Surrogate-model predictions for materials that may not exist (not calculations)

Ga$_{3}$Rh$_{6}$Co in P2$_{1}$/m / ML-DFT-r2SCAN / bulk modulus 221 GPa
a-Si$_{16.6}$Mg$_{9.2}$Y$_{8.9}$Sc$_{3.9}$O$_{61.5}$ / ML-DFT-r2SCAN (remark: a learned potential made the glass) / formation energy -3.22 eV/atom
amorphous As19Si34Se47 / ML-DFT-HSE06 (remark: a learned potential made the glass) / estimated gap without tail states 2.49 eV
Sn2Se3 in P42/nmc / ML-DFT-r2SCAN / shear modulus 11.9 GPa
Zn11Ga7Te10Se6 in P-6m2 / ML-r2SCAN+rVV10 / formation energy -0.52 eV/atom
crystalline BaTi/amorphous HfO$_{2}$, with 2 O/nm² at the interface / ML-DFT-r2SCAN (remark: a learned potential made the glass; this method failed a lab check) / effective work function 3.29 eV
C$_{3}$H$_{9}$NOGe in P2$_{1}$/c / ML-r2SCAN+rVV10 / mean electron effective mass 1.34 m_e
ordered Mg$_{0.5}$Zn$_{0.5}$Se in I$\bar{4}$2d, vanadium-on-magnesium substitution / ML-r2SCAN+rVV10 with HSE06 band edges (remark: further charges may be stable) / transition level above valence band (+1/0) 1.73 eV
Gd8Ga7BO24 in P-1 / ML-DFT-r2SCAN / bulk modulus 188 GPa
V2ZnSi in P63/mmc, (10-10) surface / ML-r2SCAN+rVV10 / surface energy 2.22 J/m2
In$_{0.125}$Al$_{0.875}$P–AlAs heterointerface (substrate: AlAs$_{0.875}$P$_{0.125}$(001)) / ML-HSE06+SOC (remark: this method failed a lab check) / hole barrier from the first layer into the second -0.32 eV
TiFr$_{2}$Te$_{3}$O$_{12}$ in R$\bar{3}$m / ML-DFT-HSE06 / estimated band gap 3.30 eV